Calculated results with some random noise added

sapphire (Al<sub>2</sub>O<sub>3</sub>), carbon substitutional on aluminum adjacent to a germanium substitutional on aluminum by approximate HSE -> binding energy (positive if they attract) (between neutral defects) 1.9 eV
monoclinic ZrO<sub>2</sub> (space group P2<sub>1</sub>/c), magnesium substitutional on zirconium adjacent to a nitrogen substitutional on oxygen by approximate HSE (remark: the host may rearrange around N_O(+3)) -> binding energy (positive if they attract) (Mg_Zr(-2) + N_O(+3) → Mg_Zr–N_O(+1)) 2.58 eV
rutile GeO2 (space group P42/mnm), vacancy of O next to interstitial H by approximate HSE (remark: the atom fills the vacancy) -> binding energy (positive if they attract) (Fermi level at the conduction band's bottom) 0.99 eV
Si, substitutional germanium adjacent to a chlorine interstitial by approximate HSE -> binding energy (positive if they attract) (Ge_Si(0) + Cl_i(0) → Ge_Si–Cl_i(0)) -0.4 eV
ferroelectric orthorhombic HfO<sub>2</sub>, nitrogen substitutional on oxygen adjacent to a vacancy on the oxygen sublattice by approximate HSE (remark: a level of N_O–v_O may be missing) -> binding energy (positive if they attract) (N_O(-1) + v_O(0) → N_O–v_O(-1)) 0.52 eV